Neural-network predictions for materials that may not exist (not calculations):

We ran ML-r²SCAN+rVV10 on a film of TiTc (110) on ScPtSb (110), fit 2 (remark: this method failed a lab check) and found that its work of separation W_sep is 3.23 J/m².
We ran ML-r²SCAN on the (10-10) surface of Hf3NiAg2Pt3 (P-62m) and found that its electron work function is 4.32 eV.
When orthorhombic Gd3ReO7 (Cmcm) is calculated with ML-r²SCAN, the effective mass of electrons is 3.9 m0.
When tetragonal BiFePdO6 (P42nm) is calculated with ML-HSE06, the estimated band gap Eg is 1.15 eV.
When Cu on Mg's site in MgO (Fm-3m) is calculated with ML-HSE06 (remark: further charges may be stable), the (0/1+) charge transition level above the VBM is 1.33 eV.
When the tetragonal MnTiN2 (110) surface (I-42d) is calculated with ML-r²SCAN, the ionization energy is 3.63 eV.
We ran ML-r²SCAN+rVV10 on trigonal Ta2MoTe2Cu4 (P3m1) and found that its plasma frequency is 2.28 eV.
We ran ML-HSE06 on interstitial H in V2O5 (Cmcm) (remark: further charges may be stable) and found that its (0/1+) charge transition level above the VBM is 2.64 eV.